Machine-learning estimates, not calculations

When Na at a Ti site paired with a Fe interstitial in anatase TiO2 in I41/amd is calculated with surrogate HSE06 (remark: shallow levels aren't counted), the +2/0 transition level relative to the CBM (downward) is 2.48 eV. When the first-neighbour pair formed by Li at an interstitial site and interstitial Cr in diamond cubic Si in Fd-3m is calculated with ML-predicted HSE06 (remark: shallow levels aren't counted), the ε(+2/+1) measured down from the conduction band edge is 0.51 eV. We ran estimated HSE06 on a complex of substitutional Mg on the Sn sublattice and interstitial N in litharge-type SnO (remark: shallow levels aren't counted) and found that its +1/-1 level below the conduction band minimum is 0.39 eV. When a complex of Lu replacing a Hf atom and an extra, interstitial Cr atom in monoclinic HfO2 in P21/c is calculated with ML-estimated HSE06 (remark: shallow levels aren't counted), the transition level below conduction band (+2/+1) is 3.29 eV. We ran ML-HSE06 on a S_N substitution next to an extra, interstitial Mn atom in wurtzite GaN in P63mc (remark: shallow levels aren't counted) and found that its charge transition level (+2/+1) below the conduction band minimum is 1.42 eV. When a nearest-neighbor pair of S at an O site and Hf substituting for Mg in MgO in Fm-3m is calculated with ML-HSE06 (remark: shallow levels aren't counted), the +1/0 thermodynamic level below the CBM is 0.98 eV. We ran ML-predicted HSE06 on the Mg_Ga-Fe_i complex in InGaZnO4 in P2/m (an ordered alloy) (remark: shallow levels aren't counted) and found that its transition level below conduction band (+3/+2) is 2.69 eV. When C on Ge's site next to interstitial Ge in germanium is calculated with surrogate HSE06 (remark: shallow levels aren't counted), the distance of the +2/0 level below the conduction band is 0.49 eV. We ran estimated HSE06 on Cl on the C site paired with a Zn atom occupying a C site in 3C-SiC in F-43m (remark: shallow levels aren't counted) and found that its transition level below conduction band (+3/+2) is 2.16 eV. We ran estimated HSE06 on a nearest-neighbor pair of a missing Sr atom and Ga on the Ti site in tetragonal SrTiO3 (remark: shallow levels aren't counted) and found that its distance of the 0/-1 level below the conduction band is 2.75 eV. We ran ML-HSE06 on the Cr interstitial immediately neighbouring Nb occupying one Si site in alpha-quartz SiO2 in P3221 (remark: shallow levels aren't counted) and found that its transition level below conduction band (+2/+1) is 4.92 eV. We ran ML-predicted HSE06 on a S vacancy beside Sc at a W site in 2H-WS2 (remark: shallow levels aren't counted) and found that its CBM-referenced depth of ε(-1/-2) is 0.92 eV. When a nearest-neighbor pair of a Zr atom occupying a Hf site and Re at a Si site in hafnon, HfSiO4 is calculated with surrogate HSE06 (remark: shallow levels aren't counted), the energy of the -1/-2 transition below the conduction band bottom is 1.16 eV. We ran ML-predicted HSE06 on the As_Ga-Na_i pair in zinc-blende GaP (remark: shallow levels aren't counted) and found that its +2/+1 transition level relative to the CBM (downward) is 1.65 eV. When the Ta_Al-V_N pair in wurtzite AlN in P63mc is calculated with estimated HSE06 (remark: shallow levels aren't counted), the E_C − ε(+4/+3) is 5.35 eV. When the C_La-Cl_i complex in rhombohedral LaAlO3 is calculated with estimated HSE06 (remark: shallow levels aren't counted), the depth of the -4/-5 level below the CBM is 0.01 eV.